Estimates for ideal, clean interfaces

Calculations on P6/mmm TiB2(10-12) on Pnma TiB(001) with surrogate r2SCAN+rVV10 yield an interfacial work of separation of 6.71 J m⁻².
With surrogate r2SCAN+rVV10, we obtain for α-Al(100) on a rhombohedral MgB₉N(0001) substrate (remark: this method failed a lab check: work of separation) an interfacial work of separation of 2.16 J m⁻².
With surrogate r2SCAN+rVV10, we obtain for P63mc ZnO(10-10) on Pnma BaCO3(001) an interfacial work of separation of 1.09 J m⁻².
Calculations on α-W(111) on a hexagonal MnAs(101̄1) substrate with surrogate r2SCAN+rVV10 yield an interfacial work of separation of 3.46 J m⁻².
Calculations on monoclinic Ta₂Se₃(101̄) on an orthorhombic Si₂N₂O(110) substrate with surrogate r2SCAN+rVV10 (remark: this method failed a lab check: work of separation) yield an interfacial work of separation of 0.56 J m⁻².
With surrogate r2SCAN+rVV10, we obtain for cubic ScSe(100) on an orthorhombic TiSi(110) substrate an interfacial work of separation of 1.36 J m⁻².
With surrogate r2SCAN+rVV10, we obtain for CaCu5-type ThIr₅(101̄0) on a cubic ScB₁₂(110) substrate an interfacial work of separation of 4.25 J m⁻².
Calculations on hexagonal Pt₂Ge(101̄0) on a tetragonal NbAs(001) substrate with surrogate r2SCAN+rVV10 yield an interfacial work of separation of 4.35 J m⁻².
With surrogate r2SCAN+rVV10, we obtain for tetragonal Cu₂HgGeS₄(001) on a cubic Cu₃NbSe₄(100) substrate an interfacial work of separation of 0.73 J m⁻².
With surrogate r2SCAN+rVV10, we obtain for tetragonal Cu₂CdGeSe₄(001) on a zinc-blende BeTe(110) substrate an interfacial work of separation of 0.29 J m⁻².
With surrogate r2SCAN+rVV10, we obtain for marcasite-type NiSb₂(101) on a fcc Au(100) substrate an interfacial work of separation of 1.77 J m⁻².
Calculations on Fm-3m Pd(110) on Fmmm Rb2P3(111) with surrogate r2SCAN+rVV10 (remark: this method failed a lab check: work of separation) yield an interfacial work of separation of 2.02 J m⁻².
Calculations on L21 Co₂FeAl(110) on a hexagonal Hf(101̄1) substrate with surrogate r2SCAN+rVV10 yield an interfacial work of separation of 4.27 J m⁻².
With surrogate r2SCAN+rVV10, we obtain for P4mm BaTiO3(110) on R-3m NaInS2(10-14) an interfacial work of separation of 0.66 J m⁻².
With surrogate r2SCAN+rVV10, we obtain for cubic SrS(100) on a tetragonal BaS₃(100) substrate an interfacial work of separation of 0.44 J m⁻².
With surrogate r2SCAN+rVV10, we obtain for P63/mmc Tm(10-10) on Pm-3m YMg(110) an interfacial work of separation of 1.96 J m⁻².
With surrogate r2SCAN+rVV10, we obtain for hexagonal Be(0001) on a cubic Si(110) substrate (remark: this method failed a lab check: work of separation) an interfacial work of separation of 2.32 J m⁻².
Calculations on fcc Co(111) on an orthorhombic Pd₃B(010) substrate with surrogate r2SCAN+rVV10 yield an interfacial work of separation of 2.76 J m⁻².
With surrogate r2SCAN+rVV10, we obtain for hexagonal BeO(101̄0) on a cubic KCl(100) substrate an interfacial work of separation of 0.6 J m⁻².
With surrogate r2SCAN+rVV10, we obtain for Pb(111) on WO3(010) (monoclinic tungsten trioxide structure) (remark: this method failed a lab check: a work of adhesion's change between two substrates) an interfacial work of separation of 0.47 J m⁻².
With surrogate r2SCAN+rVV10, we obtain for rhombohedral Bi₂Te₂S(0001) on a trigonal SrGeTeO₆(112̄2) substrate an interfacial work of separation of 0.29 J m⁻².
Calculations on tetragonal TaO₂(100) on a monoclinic ScAl₃N₄(010) [wurtzite (11-20)] substrate with surrogate r2SCAN+rVV10 (remark: this method failed a lab check: work of separation) yield an interfacial work of separation of 1.84 J m⁻².
Calculations on P4/mmm MnAl(001) on I-4 ZnGa2Se4(100) with surrogate r2SCAN+rVV10 (remark: this method failed a lab check: work of separation) yield an interfacial work of separation of 1.4 J m⁻².
Calculations on Pm-3m ScAl3(110) on P-43m Cu3TaTe4(100) with surrogate r2SCAN+rVV10 (remark: this method failed a lab check: work of separation) yield an interfacial work of separation of 1.21 J m⁻².
Calculations on orthorhombic IrSi(010) on a tetragonal Fe₂B(101) substrate with surrogate r2SCAN+rVV10 yield an interfacial work of separation of 3.82 J m⁻².
With surrogate r2SCAN+rVV10, we obtain for hexagonal HfB₂(0001) on a cubic LaCd(100) substrate an interfacial work of separation of 3.93 J m⁻².
Calculations on Os(0001) on Al-ended LiAlO2(101) (γ-LiAlO2 structure) with surrogate r2SCAN+rVV10 (remark: this method failed a lab check: a work of adhesion's change between two substrates) yield an interfacial work of separation of 1.72 J m⁻².
With surrogate r2SCAN+rVV10, we obtain for orthorhombic Ti₃B₄(001) on a cubic ScAuSn(110) substrate (remark: this method failed a lab check: work of separation) an interfacial work of separation of 2.63 J m⁻².
With surrogate r2SCAN+rVV10, we obtain for P63/m Ti3Se4(10-10) on Pm-3m Ca3SnO(100) (remark: this method failed a lab check: work of separation) an interfacial work of separation of 1.23 J m⁻².
With surrogate r2SCAN+rVV10, we obtain for orthorhombic Sr₃P₄(110) on an orthorhombic SiSe₂(010) substrate an interfacial work of separation of 0.41 J m⁻².
Calculations on Cmcm HfGe2(010) on Fm-3m ThGe(100) with surrogate r2SCAN+rVV10 yield an interfacial work of separation of 2.04 J m⁻².
Calculations on orthorhombic Pd₃S(111) on a fcc Rh(111) substrate with surrogate r2SCAN+rVV10 yield an interfacial work of separation of 3.29 J m⁻².